Output of a DFT surrogate for materials that may not exist.

* (10-17) Ti₂WZn₃ surface in R-3m: ML-DFT (PBEsol) work function 4.11 eV
* K₂Mn₂NiO₆ in P2: ML-r2SCAN+U predicted bandgap energy 2.04 eV
* Ag₂HfO₅Si in Pnma: ML-r2SCAN meta-GGA predicted bandgap energy 1.81 eV
* (10-10) P surface in P3₁21: ML-r2SCAN meta-GGA adsorption energy E_ads of H at the r2SCAN level 0.60 eV